Estimates for ideal, clean interfaces

ML-estimated r2SCAN+rVV10 predicts that the orthorhombic strontium stannate (010)/orthorhombic cesium lead bromide (010) interface has a W_sep of 1.1 J/m2.
ML-estimated r2SCAN+rVV10 gives the rhombohedral strontium cyanamide (01-12)/tetragonal strontium orthotitanate (001) interface a W_sep of 0.6 J/m2.
ML-estimated r2SCAN+rVV10 gives the marcasite-type nickel diantimonide (010)/hexagonal cobalt(0001) interface a W_sep of 2 J/m2.
ML-estimated r2SCAN+rVV10 gives Fd-3m LaMg2(111) on I41/amd CaCrO4(110) (remark: this method failed a lab check: work of separation) a W_sep of 3.3 J/m2.
ML-estimated r2SCAN+rVV10 predicts that P6/mmm LaGa2(0001) on F-43m ZnS(111)A (remark: this method failed a lab check: work of separation) has a W_sep of 1.7 J/m2.
ML-estimated r2SCAN+rVV10 gives the tetragonal niobium phosphide (001)/trigonal zirconium diselenide (0001) interface (remark: this method failed a lab check: work of separation) a W_sep of 2.1 J/m2.
ML-estimated r2SCAN+rVV10 gives the anti-Ruddlesden-Popper Ca4P2O(110)/rhombohedral RbHoS2(10-14) interface a W_sep of 0.7 J/m2.
ML-estimated r2SCAN+rVV10 predicts that the orthorhombic BaAg2(011)/A15 trichromium silicide (110) interface has a W_sep of 2.2 J/m2.
ML-estimated r2SCAN+rVV10 gives the orthorhombic Zr3AlN(010)/cubic trimolybdenum silicide (111) interface a W_sep of 4.3 J/m2.
ML-estimated r2SCAN+rVV10 gives the cubic Co2MnSi(211)/cubic vanadium dihydride (111) interface a W_sep of 2.9 J/m2.
ML-estimated r2SCAN+rVV10 gives the rutile ruthenium dioxide (110)/cubic thorium mononitride (100) interface a W_sep of 4.5 J/m2.
ML-estimated r2SCAN+rVV10 predicts that the cubic Nb3Pt(111)/delafossite PtCoO2(0001) interface has a W_sep of 6.3 J/m2.
ML-estimated r2SCAN+rVV10 gives I-4 Ni3P(110) on Fm-3m K2O(110) (remark: this method failed a lab check: work of separation) a W_sep of 1 J/m2.
ML-estimated r2SCAN+rVV10 gives the cubic tantalum carbide (100)/aragonite-type neodymium orthoborate (101) interface (remark: this method failed a lab check: work of separation) a W_sep of 0.7 J/m2.
ML-estimated r2SCAN+rVV10 gives the cubic rubidium iodide (100)/cubic magnesium sulfide (100) interface a W_sep of 0.3 J/m2.
ML-estimated r2SCAN+rVV10 gives the tetragonal cadmium tin phosphide (110)/rhombohedral RbDyS2(10-14) interface a W_sep of 0.6 J/m2.
ML-estimated r2SCAN+rVV10 predicts that Pnma Pt2Ge3(100) on Im-3m Na(100) has a W_sep of 1.4 J/m2.
ML-estimated r2SCAN+rVV10 gives the cubic barium fluoride (110)/monoclinic bismuth vanadate (110) interface a W_sep of 0.7 J/m2.
ML-estimated r2SCAN+rVV10 gives a tantalum(110) coating on lithium tantalate (11−20) (lithium niobate type) (remark: this method failed a lab check: a work of adhesion's change between two substrates) a W_sep of 2.6 J/m2.
ML-estimated r2SCAN+rVV10 predicts that C2/m CuAl(001) on P213 PtAl(111) has a W_sep of 3.5 J/m2.
ML-estimated r2SCAN+rVV10 predicts that the rhombohedral HgIn(10-14)/cubic cobalt(II) oxide (100) interface (remark: this method failed a lab check: work of separation) has a W_sep of 0.8 J/m2.
ML-estimated r2SCAN+rVV10 gives the bcc niobium(110)/cubic rubidium telluride (110) interface (remark: this method failed a lab check: work of separation) a W_sep of 0.8 J/m2.
ML-estimated r2SCAN+rVV10 predicts that Fd-3m NdMg2(111) on Pm-3m ScRh3(111) has a W_sep of 3.1 J/m2.
ML-estimated r2SCAN+rVV10 gives Pnma MoGe2(100) on P-3m1 BaMg2As2(10-11) (remark: this method failed a lab check: work of separation) a W_sep of 1.1 J/m2.
ML-estimated r2SCAN+rVV10 gives the WC-type zirconium monotelluride (10-10)/cubic LuPd(100) interface a W_sep of 1.9 J/m2.
ML-estimated r2SCAN+rVV10 predicts that the cubic CoGa(110)/antiperovskite Na3OCl(100) interface (remark: this method failed a lab check: work of separation) has a W_sep of 1 J/m2.
ML-estimated r2SCAN+rVV10 predicts that the orthorhombic V3B4(001)/tetragonal strontium disulfide (001) interface (remark: this method failed a lab check: work of separation) has a W_sep of 2.9 J/m2.
ML-estimated r2SCAN+rVV10 gives Fm-3m CoSi2(111) on P4/mmm MnPd(110) a W_sep of 3.2 J/m2.
ML-estimated r2SCAN+rVV10 predicts that the rhombohedral Pt2Te3(0001)/orthorhombic Pt2Ge3(001) interface has a W_sep of 0.8 J/m2.
ML-estimated r2SCAN+rVV10 gives the cubic lead sulfide (100)/rhombohedral SrNiF6(11-20) interface a W_sep of 1 J/m2.
ML-estimated r2SCAN+rVV10 gives the tetragonal titanium hydride (101)/trigonal zirconium ditelluride (0001) interface a W_sep of 0.6 J/m2.
ML-estimated r2SCAN+rVV10 predicts that the WC-type zirconium monotelluride (11-20)/cubic LaCd(100) interface has a W_sep of 1.7 J/m2.